These calculated values have been blurred a little, so none is exact.

Within approximate HSE06 + SOC, the electron barrier from the first layer into the second for Si0.21875Ge0.6875Sn0.09375/Si0.46875Ge0.40625Sn0.125 on Ge(110) comes to 0.1 eV.
At the approximate HSE06 + SOC level, the electron barrier from the first layer into the second for a Mg0.6875Hg0.3125Se/InP0.375As0.625 heterostructure (substrate: InP(110)) (remark: this method failed a lab check: barrier for electrons) is -0.20 eV.
Next is Si/Si0.75Ge0.25 on Si(001), where approximate HSE06 + SOC puts the electron barrier from the first layer into the second at about -0.03 eV.
The approximate HSE06 + SOC value of the electron barrier from the first layer into the second for InP/Zn0.1875Cd0.8125S on InP(110) (remark: this method failed a lab check: barrier for electrons) is -0.2 eV.
Turning to a SrSnO3/SrHfO3 heterostructure (substrate: LaInO3(001)) (remark: this method failed a lab check: barrier for electrons), the approximate dielectric-dependent hybrid + SOC electron barrier from the first layer into the second amounts to about 2.18 eV.
